# Machine-learning estimates for known or invented materials

Calculations on Sn5H4MnN2O5 (P21) with ML-r²SCAN+rVV10 yield an atomisation energy per atom of 4.16 eV atom⁻¹.